{"formula": "B2BaCaO6Sr", "sg": "R3, No. 146", "xc": "ML-r²SCAN", "n": 1.74}
{"formula": "CaSb2SrZn", "sg": "Cmc21, No. 36", "case": "at 300 K", "xc": "ML-r²SCAN+rVV10", "anharmonic linewidth/frequency (heat-capacity-weighted, %)": 1.96}
{"formula": "V5Mo4Al", "sg": "P4/mmm", "xc": "ML-r²SCAN", "plasma frequency along the direction where it is lowest [eV]": 2.31}
{"formula": "MoO40Sr16U7", "sg": "C2/c, No. 15", "xc": "ML-r²SCAN shifted to the HSE06 gap", "ideal PCE at 0.5 μm absorber thickness (direct transitions only) [%]": 0.2}
{"formula": "TlMgF3", "sg": "Pnma", "xc": "ML-r²SCAN", "phonon contribution to the Helmholtz free energy (T = 298 K) [meV atom⁻¹]": -9}
{"formula": "AlWMoO6", "sg": "Pc", "xc": "ML-r²SCAN+U", "predicted change in band gap per unit volumetric strain [eV]": 1.73}
{"formula": "V5Cr6Pt", "sg": "Cmmm", "xc": "ML-r²SCAN", "density ρ [g/cm^3]": 8.06}
{"formula": "MnSe4Sn", "sg": "P1, No. 1", "xc": "ML-r²SCAN+U", "lowest energy among non-FM spin configurations, referenced to FM [meV per magnetic atom]": -5}
{"formula": "Mg12In6Sn", "sg": "R-3", "xc": "ML-r²SCAN", "σ_abs/V for a small spherical nanoparticle in water at λ = 700–1350 nm [μm²/μm³]": 1.53}
{"formula": "Ba3Mg7Sn2", "sg": "R-3m, No. 166", "xc": "ML-r²SCAN", "maximum plasma energy ħω_p [eV]": 2.99}
{"formula": "CaRuV2Y2", "sg": "I4mm", "xc": "ML-r²SCAN", "plasma frequency along the direction where it is lowest [eV]": 1.26}
{"formula": "Ca2Zn3Cu2SiNi2", "sg": "P4/mmm", "xc": "ML-r²SCAN", "resistivity × MFP, worst axis [×10⁻¹⁶ Ω m²]": 20.1}